Surrogate-model predictions

Compound; Theory; Remark; Result
film of C11b TaNi2(001) on body-centered cubic W(100); ML-r²SCAN+rVV10; -; ideal work of separation (W_sep) 6.09 J/m^2
film of cementite-type Cr3C(001) on CsCl-type YAg(100); ML-r²SCAN+rVV10; -; ideal work of separation (W_sep) 3.58 J/m^2
film of hexagonal PtSb(10-11) on cubic ZrIr3(100); ML-r²SCAN+rVV10; -; ideal work of separation (W_sep) 3.42 J/m^2
film of hexagonal Ti2AlC(0001) on double perovskite Ca3WO6(10-1); ML-r²SCAN+rVV10; this method failed a lab check: work of separation; ideal work of separation (W_sep) 3.04 J/m^2
film of face-centered cubic Th(111) on orthorhombic PtGe(101); ML-r²SCAN+rVV10; -; ideal work of separation (W_sep) 3.21 J/m^2
film of cubic LaPb3(100) on tetragonal BaCu2O2(001); ML-r²SCAN+rVV10; this method failed a lab check: work of separation; ideal work of separation (W_sep) 1.61 J/m^2
film of cubic KHgF3(110) on orthorhombic Bi2SiO5(110); ML-r²SCAN+rVV10; -; ideal work of separation (W_sep) 0.58 J/m^2
Fm-3m CaSe(100) on C2/m BiSe2(100); ML-r²SCAN+rVV10; -; ideal work of separation (W_sep) 0.51 J/m^2
film of cubic NbC(100) on tetragonal Sr4As2O(001); ML-r²SCAN+rVV10; this method failed a lab check: work of separation; ideal work of separation (W_sep) 0.75 J/m^2
La(001) coating on Ni2Si(210); ML-r²SCAN+rVV10; this method has passed no lab check, and failed one on pairs that react; separation work 2.9 J/m^2
film of MgCu2-type YNi2(100) on rhombohedral Al2O3(11-23); ML-r²SCAN+rVV10; this method failed a lab check: work of separation; ideal work of separation (W_sep) 2.56 J/m^2
P63/mmc AuSn(10-10) on R-3m GeSb2Te4(0001); ML-r²SCAN+rVV10; this method failed a lab check: work of separation; ideal work of separation (W_sep) 0.47 J/m^2
Fm-3m Pb(111) on Pm-3m LaPb3(111); ML-r²SCAN+rVV10; -; ideal work of separation (W_sep) 1.14 J/m^2
Sc(0001) on Ga2O3(010) (β-gallia structure); ML-r²SCAN+rVV10; this method failed a lab check: a work of adhesion's change between two substrates; separation work 4.22 J/m^2
film of tetragonal V8N(100) on tetragonal MnPd(001); ML-r²SCAN+rVV10; -; ideal work of separation (W_sep) 4.56 J/m^2
film of hexagonal VP(10-10) on cubic LaMg(110); ML-r²SCAN+rVV10; -; ideal work of separation (W_sep) 2.45 J/m^2
film of body-centered cubic Li(100) on cubic Ca3BiN(100); ML-r²SCAN+rVV10; this method failed a lab check: work of separation; ideal work of separation (W_sep) 1.12 J/m^2
Nb(110) coating on Ni2Si(101); ML-r²SCAN+rVV10; this method has passed no lab check, and failed one on pairs that react; separation work 4.43 J/m^2
film of L12 TmIn3(100) on hexagonal Be(0001); ML-r²SCAN+rVV10; -; ideal work of separation (W_sep) 2.16 J/m^2
Fm-3m Ac(111) on P63/mmc Mg(0001); ML-r²SCAN+rVV10; -; ideal work of separation (W_sep) 1.43 J/m^2
film of cubic CoSi2(110) on rutile-type IrO2(100); ML-r²SCAN+rVV10; -; ideal work of separation (W_sep) 3.66 J/m^2
film of orthorhombic MoO3(100) on cubic Si(111); ML-r²SCAN+rVV10; -; ideal work of separation (W_sep) 2.03 J/m^2
Pm-3m CoGa(110) on Fm-3m Th(111); ML-r²SCAN+rVV10; -; ideal work of separation (W_sep) 3.05 J/m^2
film of face-centered cubic Th(110) on stannite-type Cu2CdSnTe4(001); ML-r²SCAN+rVV10; this method failed a lab check: work of separation; ideal work of separation (W_sep) 2.28 J/m^2